barium strontium nickel germanide (BaSrNi3Ge2) (Pmma) | ML-r2SCAN | ρ_calc 6.1 g/cm^3
Mg2SnSiAs4 (I-4), substitutional phosphorus on the silicon site (PSi), at the chemical potential limit most favorable to the defect | ML-r2SCAN+rVV10 with HSE06 band edges (remark: further charges may be stable) | formation energy (charge -1, Fermi level at VBM) 3.3 eV
film of LaNi2(100) on AgAlS2(101) | ML-r2SCAN+rVV10 | closest atomic contact across the interface 2.3 angstrom
manganese zinc oxide (Mn6Zn6O) (Fd-3m) | ML-r2SCAN | Debye characteristic temperature 417 K
VMn2Ir (F-43m) | ML-r2SCAN | CIELAB lightness L* 80
BiIn2Te3 (P-3m1) | ML-r2SCAN+rVV10 | ε2 at 633 nm 33
K4Cu3O2(BO3) (Pnma) | ML-r2SCAN+U | energy separation to the next conduction band of the same spin 0.1 eV
Cu-Ru-Pd-In compound CuRuPdIn (F-43m) | ML-r2SCAN | interband imaginary permittivity ε″ at 1 eV 35